Estimates from a network trained on simulations for known or invented materials (not simulated directly):

Crystal; Symmetry; Functional; Static ε_r
Al2ScLa3O9; P-3c1; ML-r²SCAN; 32
Sr3C4Te; R3m; ML-r²SCAN; 11
TiO6N2; P-1; ML-r²SCAN+U and HSE06; 9
Te2H3PtIO10; P2_1; ML-r²SCAN+rVV10 and HSE06; 10
KSrGeO4H; P2_1; ML-r²SCANh; 9
MoCa2O5; I4mm; ML-r²SCAN; 9
Sn2MgNa2S6; Fdd2; ML-r²SCAN and r²SCAN+rVV10; 9
HfKSiN3O12; P2_1; ML-r²SCAN+rVV10; 6.0
BaCa4MgGeSe6S; Cm; ML-r²SCAN and r²SCAN+rVV10; 19
Ra2GeTiO6; P2_1; ML-r²SCAN; 14
Li2ZrCl6; Fm-3m; ML-r²SCAN and r²SCAN+rVV10; 9
Ba2PbAmO6; P-1; ML-r²SCANh; 27
Sb3AsSe6; P2_1/m; ML-r²SCAN and r²SCAN+rVV10; 57
Rb2TaTeAuS3; Fddd; ML-r²SCAN and r²SCAN+rVV10; 7
ScBAsH6N; Cc; ML-r²SCAN+D4; 6.4
Pb3Zr4O11; Ibam; ML-r²SCANh; 65
IrMoKSe4; P2_12_12_1; ML-r²SCAN and r²SCAN+rVV10; 12
UBi2K2S6; C2/m; ML-r²SCAN and r²SCAN+rVV10; 17
Cu2Y2Sr2O7; Ima2; ML-r²SCAN; 17
ScAl7As8; Pm; ML-r²SCAN; 11
GaAc3O6; Cmc2_1; ML-r²SCAN+rVV10; 15
SnLa3O2N3; Fmm2; ML-r²SCAN; 42
Ca2Sr2Si3SeO9; Cc; ML-r²SCAN; 11
AlLi5S4; P2_1/m; ML-r²SCAN; 11
BaBiO5As; C2/m; ML-r²SCAN; 14
Sn2As2S7; Fdd2; ML-r²SCAN; 11
LiZnBeAlS4; I-4; ML-r²SCAN+rVV10; 7
NbNdO4; I4_1/a; ML-r²SCAN, with HSE06's ε∞; 17
Hf4CaBa3O12; Pm; ML-r²SCAN; 36
LiTiO5As; Pnma; ML-HSE06; 14
Ta2SrSi4O14; Cm; ML-r²SCAN; 12
KTe2CF8; P1; ML-r²SCAN and r²SCAN+rVV10; 6.3